Values estimated by a neural network (not calculations)

* 1L PbI₂ in contact with W (100): ML-r2SCAN+rVV10 with HSE06 band edges (remark: this method failed a lab check) electron barrier height 1.17 eV